ML-r²SCAN+rVV10 gives Ba<sub>5</sub>La<sub>3</sub>Se<sub>8</sub> (space group R-3m, no. 166) an interband ε2 (2 eV) of 0.57.

ML-r²SCAN gives rhombohedral Ca3Y3CeSe8 (space group R-3m) an interband ε2 (2 eV) of 0.46.

ML-r²SCAN gives Ag<sub>2</sub>CaLa<sub>2</sub>Sn<sub>2</sub> (space group R-3m, no. 166) an interband ε2 (2 eV) of 26.

ML-r²SCAN gives Bi3Pd2Sn7 (space group Cmmm) an interband ε2 (2 eV) of 28.

ML-r²SCAN gives MnFeAg14Pt4 (space group Imm2) an interband ε2 (2 eV) of 14.

ML-r²SCAN+rVV10 predicts that As<sub>6</sub>MoV<sub>2</sub> (space group C2/m, no. 12) has an interband ε2 (2 eV) of 21.

ML-r²SCAN predicts that Ge<sub>4</sub>Mg<sub>2</sub>RhRu (space group P-3m1, no. 164) has an interband ε2 (2 eV) of 18.

ML-r²SCAN gives Ag<sub>2</sub>Ga<sub>2</sub>Zn<sub>3</sub> (space group C2/m, no. 12) an interband ε2 (2 eV) of 23.

ML-r²SCAN predicts that Ti4ZrIr5 (space group I4/mmm) has an interband ε2 (2 eV) of 27.

ML-r²SCAN gives Au<sub>2</sub>Ge<sub>2</sub>MgSr (space group F222, no. 22) an interband ε2 (2 eV) of 15.

ML-r²SCAN predicts that B<sub>4</sub>CrGeNi<sub>10</sub>V<sub>2</sub> (space group Amm2, no. 38) has an interband ε2 (2 eV) of 25.

ML-r²SCAN+rVV10 gives AuBa<sub>5</sub>Te<sub>4</sub> (space group I4/m, no. 87) an interband ε2 (2 eV) of 1.0.